# Estimates from a network trained on simulations for real and hypothetical materials

ML-r2SCAN run on ZrW4Mo5 (P4/mmm) finished: elastic constant (C66) = 103.3 GPa
ML-r2SCAN run on BaAu4As2 (No. 12) finished: elastic constant (C66) = 18.7 GPa
ML-r2SCAN+rVV10 run on Pt5Sb4Te (No. 71) finished: elastic constant (C66) = 32.3 GPa
ML-r2SCAN run on Zn2Ag (No. 139) finished: elastic constant (C66) = 48.1 GPa
ML-r2SCAN run on Mg3Pd2Ga4 (No. 12) finished: elastic constant (C66) = 37.9 GPa
ML-r2SCAN+U run on Ca2TaPtO6 (No. 12) finished: elastic constant (C66) = 36.2 GPa
ML-r2SCAN+rVV10 run on RbYSe4 (No. 125) finished: elastic constant (C66) = 46.8 GPa
ML-r2SCAN run on La8GaGeRh4 (C2/m) finished: elastic constant (C66) = 17.3 GPa
ML-r2SCAN run on Pt2Zn3 (C2/c) finished: elastic constant (C66) = 60.5 GPa
ML-r2SCAN+rVV10 run on SrAg2SnSe4 (No. 40) finished: elastic constant (C66) = 14.7 GPa
ML-r2SCAN run on Ir4VAl3 (No. 123) finished: elastic constant (C66) = 120.7 GPa
ML-r2SCAN run on V5PdAg4 (No. 123) finished: elastic constant (C66) = 27.4 GPa